ML estimates for materials that may not exist (not simulated directly)

Calculations on a ZnO/Al0.25Ga0.75N heterostructure on a (10−10) GaN substrate with ML-HSE06 + SOC (remark: this method failed a lab check) yield an electron barrier from the first layer into the second of 0.60 eV.
Calculations on a Si0.28125Ge0.71875/Si0.15625Ge0.84375 heterostructure on a (001) Si substrate with ML-HSE06 + SOC (remark: this method failed a lab check) yield an electron barrier from the first layer into the second of 0.06 eV.
Calculations on a MgS0.75Te0.25/MgSe heterostructure on a (001) GaAs substrate with ML-HSE06 + SOC (remark: this method failed a lab check) yield an electron barrier from the first layer into the second of -0.10 eV.
Calculations on an In0.0625Al0.75Ga0.1875As0.75P0.25/In0.4375Ga0.5625P heterostructure on a (110) GaAs substrate with ML-HSE06 + SOC (remark: this method failed a lab check) yield an electron barrier from the first layer into the second of 0.01 eV.
Calculations on Zn0.75Mg0.25Se/In0.5Al0.5As on GaAs(001) with ML-HSE06 + SOC (remark: this method failed a lab check) yield an electron barrier from the first layer into the second of 0.00 eV.
Calculations on a GaN/Cd0.1875Zn0.8125O heterostructure on a (0001) GaN substrate with ML-HSE06 + SOC (remark: this method failed a lab check) yield an electron barrier from the first layer into the second of -0.82 eV.
Calculations on a GaAs0.5Sb0.5/In0.75Ga0.25As0.875P0.125 heterostructure on a (001) GaAs0.5Sb0.5 substrate with ML-HSE06 + SOC (remark: this method failed a lab check) yield an electron barrier from the first layer into the second of -0.53 eV.
Calculations on an InAs0.375P0.625/In0.375Al0.625As heterostructure on a (110) GaSb substrate with ML-HSE06 + SOC (remark: this method failed a lab check) yield an electron barrier from the first layer into the second of 0.38 eV.
Calculations on an InAs/In0.0625Al0.1875Ga0.75As0.375P0.625 heterostructure on a (001) GaAs substrate with ML-HSE06 + SOC (remark: this method failed a lab check) yield an electron barrier from the first layer into the second of 0.87 eV.
With ML-HSE06 + SOC, we obtain for a CdTe/In0.625Al0.375Sb heterostructure on a (110) GaSb substrate (remark: this method failed a lab check) an electron barrier from the first layer into the second of 0.13 eV.
Calculations on an InN/InP heterostructure on a (001) InAs0.6875P0.3125 substrate with ML-HSE06 + SOC (remark: this method failed a lab check) yield an electron barrier from the first layer into the second of 0.57 eV.
Calculations on a GaAs0.5625Sb0.4375/In0.375Al0.0625Ga0.5625P heterostructure on a (110) In0.6875Al0.3125P substrate with ML-HSE06 + SOC (remark: this method failed a lab check) yield an electron barrier from the first layer into the second of -0.01 eV.